crystal & space group & system & theory & remark & result \\
\hline
SrHf$_8$C$_2$N$_8$ & P2/c & - & ML-r²SCAN & - & bulk modulus 213 GPa \\
Zn$_2$Ge$_3$As$_2$S & P$\bar{4}$m2 & - & ML-HSE & - & estimated electronic band gap 0.7 eV \\
RbAl$_2$Hf$_3$N$_6$ & R$\bar{3}$m & (01$\bar{1}$2) slab & ML-r²SCAN & - & surface energy 1.1 J/m^2 \\
Ba$_2$LaTaO$_6$ & P2$_1$/c & Zr-for-La substitution, optimal growth conditions for forming the defect & ML-r2SCAN with HSE06 band edges & further charges may be stable & formation energy with the Fermi level at midgap -1.2 eV \\
amorphous As$_{40}$Se$_{60}$ & - & - & ML-r²SCAN & a learned potential made the glass & zero-frequency dielectric constant 11 \\
VSe$_2$ contact to single-layer BiOBr & - & - & ML-r2SCAN+rVV10 & - & unrelaxed separation energy per unit area 0.2 J/m^2 \\
R3m BaTiO3(11-20) on F-43m GaP(110) & - & - & ML-r2SCAN+rVV10 & this method failed a lab check & W$_{sep}$ 1.3 J/m^2 \\
Al$_4$As$_2$Se$_3$ & Pnma & temperature: 300 & ML-r2SCAN+rVV10 & - & isotope-pure κ$_{ph}$ at T = 300 K, averaged over directions (BTE, r2SCAN) 9 W/mK \\
amorphous TiO$_2$-La$_2$O$_3$-HfO$_2$ (molar ratio 74.9:17:8.2) & - & - & ML-r²SCAN & a learned potential made the glass & zero-frequency dielectric constant 27 \\
amorphous Zn73W27 oxide & - & - & ML-r2SCAN+rVV10 & a learned potential made the glass & dens. 6.0 g/cm^3 \\
amorphous HfO$_2$-Na$_2$O (molar ratio 87.6:12.4) & - & - & ML-r2SCAN+rVV10 & a learned potential made the glass & ΔE$_{form}$ -3.5 eV per atom \\
amorphous Hf79P17Ni4 oxide & - & - & ML-r²SCAN & a learned potential made the glass & zero-frequency dielectric constant 15 \\
Rb$_2$SeO$_4$ (rubidium selenate) & Pnma & (101) slab, from the bulk band edges & ML-HSE & - & ionization potential 7.2 eV \\
amorphous Si50Zr25La25 oxide & - & - & ML-r²SCAN & a learned potential made the glass & zero-frequency dielectric constant 13 \\
Zr$_4$Hf$_3$N & Pm$\bar{3}$m & - & ML-r²SCAN & - & room-temperature resistivity 63 μΩ·cm \\
Co$_3$Ga on amorphous HfO$_2$, with 7 O/nm² at the interface & - & - & ML-r²SCAN & a learned potential made the glass; this method failed a lab check & effective gate work function φ$_m$,eff 5.0 eV \\
Ba$_3$Mn$_9$Co$_2$Ge$_{14}$ & Cmme & - & ML-r²SCAN & - & estimated electronic band gap 0.0 eV \\
amorphous Mg45La30Al19W6 oxynitride with 45% N & - & - & ML-r²SCAN & a learned potential made the glass & zero-frequency dielectric constant 18 \\
Np2Ti4Te2AsSe & Pmmm & neutral Se vacancy, Se-rich & ML-r²SCAN & - & E$_{form}$ 4.3 eV \\
YIr$_3$S$_2$ & P6/mmm & - & ML-r²SCAN & - & room-temperature resistivity 60 μΩ·cm \\
amorphous P77W9Sr9Zr5 oxide & - & - & ML-r2SCAN+rVV10 & a learned potential made the glass & ΔE$_{form}$ -2.4 eV per atom \\
ScCoGa5 & P4/mmm & - & ML-r²SCAN & - & bulk modulus 105 GPa \\
amorphous Fe$_{84}$B$_{11}$P$_5$ & - & - & ML-r²SCAN & a learned potential made the glass; the modulus is about 15% above a fully relaxed glass's & E-modulus 155 GPa \\
ZnSe/InGaP (In fraction 0.9375) heterojunction, strained to InP (001) & - & - & ML-HSE06 + spin-orbit coupling & this method failed a lab check & band offset CBM(In$_{0.9375}$Ga$_{0.0625}$P) − CBM(ZnSe) -0.3 eV \\